Machine-learning estimates, not calculations

crystal & theory & remark & W_sep [J m⁻²] \\
\hline
Zr(0001)/TiAl-terminated Ti3AlN(111) & estimated r2SCAN+rVV10 & this method has passed no lab check, and failed one on pairs that react & 3.86 \\